Output of a DFT surrogate for known or invented materials

AlP5Pd6Se16S4 [P-1], 300 K by ML-r2SCAN+rVV10 -> lattice thermal conductivity κ_l in the absence of isotopic disorder 1.67 W/mK
AgZnInSe3 [Cm], 300 K by ML-r2SCAN+rVV10 -> lattice thermal conductivity κ_l in the absence of isotopic disorder 1.39 W/mK
Zr9SnO20 [C2/m], 300 K by ML-r²SCAN -> lattice thermal conductivity κ_l in the absence of isotopic disorder 6.5 W/mK
Ra4AgSb3O12 [Im-3m], at 300 K by ML-r²SCAN -> lattice thermal conductivity κ_l in the absence of isotopic disorder 1.85 W/mK
Cs6AlAs3 [P21/m], temperature: 300 by ML-r2SCAN+rVV10 -> mean κ_lat at 300 K with no phonon–isotope scattering (r2SCAN phonon BTE) 0.38 W/mK
La4SiGe3P10H2 [P2_1], temperature: 300 by ML-r²SCAN -> mean κ_lat at 300 K with no phonon–isotope scattering (r2SCAN phonon BTE) 3.5 W/mK
Na3SeO4Cl [P4/nmm], 300 K by ML-r²SCAN -> lattice thermal conductivity κ_l in the absence of isotopic disorder 1.27 W/mK
CrAl35As18P18 [P-1], 300 K by ML-r²SCAN -> lattice thermal conductivity κ_l in the absence of isotopic disorder 24.5 W/mK
AgCoPO4 [P-1], 300 K by ML-r2SCAN+U -> lattice thermal conductivity κ_l in the absence of isotopic disorder 1.31 W/mK
Se11Sb [P4_2] by ML-r2SCAN+rVV10 -> mean κ_lat at 300 K with no phonon–isotope scattering (r2SCAN phonon BTE) 0.62 W/mK
Ba3CaCe4P8 [R-3m], temperature: 300 by ML-r²SCAN -> mean κ_lat at 300 K with no phonon–isotope scattering (r2SCAN phonon BTE) 5.3 W/mK
Mg4HgSe5 [P-4], at 300 K by ML-r2SCAN+rVV10 -> lattice thermal conductivity κ_l in the absence of isotopic disorder 2.52 W/mK